Surrogate-model predictions

BaF2(110) (Fm-3m)/KErTe2(10-14) (R-3m)
functional: surrogate r2SCAN+rVV10
interface separation energy: 0.6 J m-2

I4/m Ga2Te5(100) on R-3m Ba2PCl(01-12)
functional: surrogate r2SCAN+rVV10
interface separation energy: 0.6 J m-2

Pm-3m CsPbBr3(110) on P4/nmm AcOCl(001)
functional: surrogate r2SCAN+rVV10
interface separation energy: 0.3 J m-2

TaP(001) (I41md)/RbAlF4(001) (P4/mbm)
functional: surrogate r2SCAN+rVV10
remark: this method failed a lab check: work of separation
interface separation energy: 0.3 J m-2

Nb3B4(001) (Immm)/Ag2SiO3(010) (P212121)
functional: surrogate r2SCAN+rVV10
remark: this method failed a lab check: work of separation
interface separation energy: 2.7 J m-2

LuRh2(111) (Fd-3m)/Ta2N(0001) (P-31m)
functional: surrogate r2SCAN+rVV10
interface separation energy: 6.1 J m-2

Ag(001)/N-ended Ti3AlN(111) stack
functional: surrogate r2SCAN+rVV10
remark: this method has passed no lab check, and failed one on pairs that react
work of interfacial separation per unit area: 1.9 J m-2

Ba2Nb5O9(001) (P4/mmm)/AlAs(110) (F-43m)
functional: surrogate r2SCAN+rVV10
remark: this method failed a lab check: work of separation
interface separation energy: 0.9 J m-2